Surrogate-model predictions for materials that may not exist (not calculations).

Calculations on Y$_{9}$Ti$_{8}$Sb$_{2}$As$_{2}$C$_{5}$ (space group Pnma) with ML-GGA-PBEsol yield a phonon-limited resistivity at 300 K of 129 μΩ cm.

Calculations on Ni$_{3}$RhZn$_{4}$ (space group I4/mmm) with ML-r²SCAN yield a phonon-limited resistivity at 300 K of 4.51 μΩ cm.

Calculations on TiV$_{3}$C$_{2}$P$_{2}$ (space group P3m1) with ML-r²SCAN yield a phonon-limited resistivity at 300 K of 29.4 μΩ cm.

With ML-r²SCAN, we obtain for Ca4NiAg (space group P4/mmm) a phonon-limited resistivity at 300 K of 16.4 μΩ cm.

With ML-r²SCAN, we obtain for LaAl$_{2}$Re$_{3}$NiPt$_{2}$ (space group P4/nmm) a phonon-limited resistivity at 300 K of 46.3 μΩ cm.

With ML-GGA-PBEsol, we obtain for Ti4Nb3 (space group P21/m) a phonon-limited resistivity at 300 K of 130 μΩ cm.

Calculations on Dy$_{2}$ZnPd$_{2}$ (space group P4/mbm) with ML-r²SCAN yield a phonon-limited resistivity at 300 K of 40.0 μΩ cm.

Calculations on Sc$_{2}$Cu$_{7}$Ni$_{14}$B$_{6}$ (space group Fm$\bar{3}$m) with ML-r²SCAN yield a phonon-limited resistivity at 300 K of 29.3 μΩ cm.

Calculations on Hf$_{6}$Be$_{2}$C$_{7}$ (space group R$\bar{3}$m) with ML-r²SCAN yield a phonon-limited resistivity at 300 K of 14.2 μΩ cm.

With ML-r²SCAN, we obtain for Pm$_{2}$Ag (space group P$\bar{6}$m2) a phonon-limited resistivity at 300 K of 113 μΩ cm.

With ML-r²SCAN, we obtain for CaRhIn (space group Pnma) a phonon-limited resistivity at 300 K of 20.1 μΩ cm.

Calculations on TiMoRe$_{2}$ (space group P4/mmm) with ML-r²SCAN yield a phonon-limited resistivity at 300 K of 7.4 μΩ cm.

With ML-r²SCAN, we obtain for Ti$_{3}$LiO (space group Cmcm) a phonon-limited resistivity at 300 K of 52 μΩ cm.

With ML-PBEsol with spin–orbit coupling, we obtain for Y$_{2}$Zn (space group I4/mmm) a phonon-limited resistivity at 300 K of 67 μΩ cm.

Calculations on Nb$_{5}$Ag$_{3}$ (space group I4/mcm) with ML-r²SCAN yield a phonon-limited resistivity at 300 K of 55 μΩ cm.

Calculations on YRhAl$_{3}$ (space group Pnma) with ML-GGA-PBEsol yield a phonon-limited resistivity at 300 K of 31.8 μΩ cm.

With ML-r²SCAN, we obtain for ZrIrIn (space group P$\bar{6}$2m) a phonon-limited resistivity at 300 K of 81 μΩ cm.

With ML-r²SCAN, we obtain for ZrNb$_{2}$V$_{3}$Co$_{2}$Ni (space group Imma) a phonon-limited resistivity at 300 K of 88 μΩ cm.

With ML-r²SCAN, we obtain for NiB$_{2}$RhC$_{2}$ (space group P2/m) a phonon-limited resistivity at 300 K of 16.6 μΩ cm.

Calculations on Sc$_{4}$Cu$_{2}$Pd$_{6}$Pt (space group Cmmm) with ML-r²SCAN yield a phonon-limited resistivity at 300 K of 11.7 μΩ cm.

With ML-r²SCAN, we obtain for ZrIr2 (space group Fd-3m) a phonon-limited resistivity at 300 K of 70 μΩ cm.

With ML-r²SCAN, we obtain for Nb$_{4}$ON (space group P$\bar{3}$m1) a phonon-limited resistivity at 300 K of 33.0 μΩ cm.

With ML-r²SCAN, we obtain for Zr2ZnB3 (space group Imm2) a phonon-limited resistivity at 300 K of 15.0 μΩ cm.

Calculations on BaSiAl$_{6}$ (space group P$\bar{3}$) with ML-r²SCAN yield a phonon-limited resistivity at 300 K of 24.0 μΩ cm.

With ML-r²SCAN, we obtain for Ir$_{2}$Si$_{3}$ (space group P2$_{1}$/m) a phonon-limited resistivity at 300 K of 31.4 μΩ cm.

With ML-r²SCAN, we obtain for PtSiBi (space group R$\bar{3}$m) a phonon-limited resistivity at 300 K of 20.2 μΩ cm.

Calculations on Y$_{2}$NiSi$_{2}$ (space group Immm) with ML-r²SCAN yield a phonon-limited resistivity at 300 K of 41.5 μΩ cm.

Calculations on Hf$_{3}$MnNbBeB$_{9}$ (space group P3m1) with ML-r²SCAN yield a phonon-limited resistivity at 300 K of 18.0 μΩ cm.

With ML-GGA-PBEsol, we obtain for Gd$_{3}$Ni$_{6}$Al$_{2}$ (space group Im$\bar{3}$m) a phonon-limited resistivity at 300 K of 75 μΩ cm.

Calculations on YPd$_{3}$C (space group P$\bar{6}$) with ML-r²SCAN yield a phonon-limited resistivity at 300 K of 52 μΩ cm.

Calculations on LaPt4Ga6 (space group P-6m2) with ML-r²SCAN yield a phonon-limited resistivity at 300 K of 25.2 μΩ cm.

With ML-r²SCAN, we obtain for LaTi5Pd3N3 (space group R-3m) a phonon-limited resistivity at 300 K of 57 μΩ cm.